Machine-learning estimates, not calculations

| crystal | space group | system | method | migration barrier [eV] |
|---|---|---|---|---|
| YF3 | Pnma | Hf atom at an interstitial site in charge state +4, orthorhombic | ML-r2SCAN | 2.3 |